A machine-learned model estimated all of the following values to approximate the stated functional; they are not calculations or measurements. Some random noise has been added.

According to ML-r2SCAN+rVV10, the relaxed film-substrate work of separation for Au(001)/IrO2(100) (rutile structure) with an amount of Al equivalent to 1.10 ML between film and substrate (remark: this method has passed no lab check, and failed one on pairs that react) equals 2.6 J/m².
This section concerns Pd at an interstitial site with an interstitial Na atom as its nearest neighbour in cubic BN (remark: all defects neutral), whose binding energy in ML-HSE06 is 3.9 eV.
In the case of substitutional P on the S site directly beside an added Mn atom on top of the layer in monolayer WS2, the pair stabilization energy (energy saved by combining two neutral defects into a neutral complex) from ML-HSE06 is 3.01 eV.
For Sb(0001)/W2B(101) (CuAl2 structure) with 10.9 N atoms per square nanometre between film and substrate (remark: not checked against measurements), the relaxed separation energy per unit area expected from ML-r2SCAN is 0.2 J/m².
Question: For IrO2(110) (rutile structure) covered first with 5.0 O atoms per square nanometre and then with RuAl(110) (remark: this method has passed no lab check, and failed one on pairs that react), what is the relaxed work of separation (cost per unit area of detaching the film, with the impurity on the more favourable face) in ML-r2SCAN+rVV10? Answer: 2.5 J/m².
The work of separation obtained with ML-r2SCAN+rVV10 for monazite-type LaPO4(001) coated with Ir(111), with 8.7 atoms/nm² of B at the boundary (remark: this method failed a lab check: a work of adhesion's change between two substrates) is 1.2 J/m².
Property: film-substrate work of separation (including relaxation, with the impurity remaining on the surface where it is more stable); system: Au(001)/MgO(001) (rock salt structure) with an amount of Al equivalent to 1/3 ML between film and substrate (remark: not checked against measurements); ML-r2SCAN value: about 0.5 J/m2.
The entry for an added O atom on top of the layer immediately neighbouring substitutional Ni on the Te site in monolayer MoTe2 records the ML-HSE06 binding energy (cost of moving the two defects far apart, all species neutral) as about 2.1 eV.
Question: For germanium with Ga substituting for Ge sitting right next to Sn occupying one Ge site, what is the pair binding energy (neutral charge states, negative if unbound) in ML-HSE06? Answer: 0.40 eV.
The entry for the O monovacancy in the first coordination shell of substitutional Bi on the O site in bixbyite Y2O3 records the ML-HSE06 association energy (energy released on pairing, with all species neutral) as about 3.9 eV.
For the PdIn/Ge(001) interface with one N atom in place of a host Ge atom (remark: an idealized interface), the bulk-to-interface transfer energy (dopant energy at the best interface site minus that in the semiconductor) at the ML-r2SCAN level of theory is about -1.9 eV.
Within the ML-HSE06 approximation, the defect binding energy (pair and separate parts all uncharged, positive means bound) for the Au_i defect and Au substituting for Ga side by side in Ga2O3 (C2/m) takes the value 0.8 eV.
Within the ML-HSE06 approximation, the interstitial binding energy (relative to the existing neutral cluster and a distant neutral interstitial, positive if bound) for the vanadium interstitial trapped by a vacancy with four S on neighbouring lattice sites in Si takes the value 0.9 eV.
Applied to wurtzite ZnO with the Ga_Zn substitutional defect sitting right next to the Pt-on-Zn substitution, ML-HSE06 gives the neutral-pair binding energy as 1.3 eV.
